Surrogate-model predictions

According to surrogate DFT-HSE06, the S_O-O_i complex in beta-Ga2O3 (#12) (remark: shallow levels aren't counted) has a (+4/+5) CTL above the VBM of 0.45 eV.